1. GeO6SrTe in #149, point defect N(O): ML-HSE06 (remark: further charges may be stable) transition level above valence band (0/-1) 3.12 eV
2. B3FO9Zn5 in #62, point defect F(i): ML-r²SCAN with HSE06 band edges (remark: further charges may be stable) transition level above valence band (0/-1) 1.39 eV